Neural-network predictions for possibly hypothetical materials (not first-principles results).

| crystal | theory | remark | result |
|---|---|---|---|
| I4/m Ba2CaWO6(101) on P212121 BaSiO3(001) | ML-r2SCAN+rVV10 with HSE06 band edges | - | conduction band offset ΔEc (positive if lower in BaSiO3) -0.98 eV |
| P2_1/m TiS3(001)/Cm AlGa3N4(010) [wurtzite (11-20)] stack | ML-r2SCAN+rVV10 with HSE06 band edges | - | conduction band offset ΔEc (positive if lower in AlGa3N4) -2.35 eV |
| Fm-3m RbCl(100)/F-43m InP(110) stack, coincidence cell 2 | ML-r2SCAN+rVV10 with HSE06 band edges | - | conduction band offset ΔEc (positive if lower in InP) 2.08 eV |
| P-4m2 AlInP2(001) [zincblende (100)]/Fd-3m Si(100) stack | ML-r2SCAN+rVV10 with HSE06 band edges | - | conduction band offset ΔEc (positive if lower in Si) 0.50 eV |
| F-43m TaRuSb(110)/Pmna PdP2O6(210) stack | ML-r2SCAN+rVV10 with HSE06 band edges | - | conduction band offset ΔEc (positive if lower in PdP2O6) -1.28 eV |
| P-3m1 MgBr2(0001)/P2_1/m TiS3(001) stack, coincidence cell 2 | ML-r2SCAN+rVV10 with HSE06 band edges | - | conduction band offset ΔEc (positive if lower in TiS3) 2.40 eV |
| R-3m NaInSe2(10-14)/I-42m Cu2HgSiTe4(001) stack | ML-r2SCAN+rVV10 with HSE06 band edges | - | conduction band offset ΔEc (positive if lower in Cu2HgSiTe4) -0.19 eV |
| Pna2_1 BeSiN2(010)/F-43m BN(110) stack | ML-r2SCAN+rVV10 with HSE06 band edges | - | conduction band offset ΔEc (positive if lower in BN) 0.33 eV |
| P-3m1 La2O3(0001)/R-3c TeO3(01-12) stack | ML-r2SCAN+rVV10 with HSE06 band edges | - | conduction band offset ΔEc (positive if lower in TeO3) 4.09 eV |
| R-3 MgTiO3(01-12) on Pnma NaMgF3(010) | ML-r2SCAN+rVV10 with HSE06 band edges | - | conduction band offset ΔEc (positive if lower in NaMgF3) -1.79 eV |
| P-3m1 MgBr2(0001)/R-3m YOF(01-12) stack, coincidence cell 2 | ML-r2SCAN+rVV10 with HSE06 band edges | - | conduction band offset ΔEc (positive if lower in YOF) -1.76 eV |
| Cmcm Ta3N5(001)/Pmc2_1 ScAlN2(100) [wurtzite (11-20)] stack, coincidence cell 2 | ML-r2SCAN+rVV10 with HSE06 band edges | - | conduction band offset ΔEc (positive if lower in ScAlN2) -2.06 eV |
| P-3m1 Hf2N2S(01-11) on P63/mmc MoS2(0001) | ML-r2SCAN+rVV10 with HSE06 band edges | - | conduction band offset ΔEc (positive if lower in MoS2) 0.64 eV |
| Fm-3m BaS(100)/F-43m GaN(110) stack | ML-r2SCAN+rVV10 with HSE06 band edges | - | conduction band offset ΔEc (positive if lower in GaN) 0.06 eV |
| R-3m Sr2NBr(0001) on Fm-3m Rb2PbCl6(111) | ML-r2SCAN+rVV10 with HSE06 band edges | - | conduction band offset ΔEc (positive if lower in Rb2PbCl6) 2.11 eV |
| Fm-3m BaS(100) on C2/m MnPS3(001) | ML-r2SCAN+rVV10 with HSE06 band edges | - | conduction band offset ΔEc (positive if lower in MnPS3) 1.80 eV |
| R-3m NaTmS2(10-14)/Cmcm Ta3N5(110) stack | ML-r2SCAN+rVV10 with HSE06 band edges | 4f levels left out | conduction band offset ΔEc (positive if lower in Ta3N5) 0.84 eV |
| Fm-3m BaSe(100)/Ia-3 Lu2O3(100) stack | ML-r2SCAN+rVV10 with HSE06 band edges | - | conduction band offset ΔEc (positive if lower in Lu2O3) -1.17 eV |
| P6_3/mmc WSe2(0001)/Ia-3 Lu2O3(100) stack | ML-r2SCAN+rVV10 with HSE06 band edges | - | conduction band offset ΔEc (positive if lower in Lu2O3) -2.95 eV |
| P4_2/mnm ZnF2(100)/P-43m Cu3VSe4(100) stack | ML-r2SCAN+rVV10 with HSE06 band edges | - | conduction band offset ΔEc (positive if lower in Cu3VSe4) -0.13 eV |
| Ibam SiS2(100)/F-43m CdS(100) stack | ML-r2SCAN+rVV10 with HSE06 band edges | - | conduction band offset ΔEc (positive if lower in CdS) 0.51 eV |
| P-62m SrP(10-10) on Fm-3m BaS(100) | ML-r2SCAN+rVV10 with HSE06 band edges | - | conduction band offset ΔEc (positive if lower in BaS) 0.12 eV |
| P6_3/mmc Sc2O2S(0001)/I-42d AgAlTe2(110) stack | ML-r2SCAN+rVV10 with HSE06 band edges | - | conduction band offset ΔEc (positive if lower in AgAlTe2) -0.25 eV |
| Fm-3m AgBr(100) on Pmc21 InGaN2(100) [wurtzite (11-20)] | ML-r2SCAN+rVV10 with HSE06 band edges | - | conduction band offset ΔEc (positive if lower in InGaN2) 0.23 eV |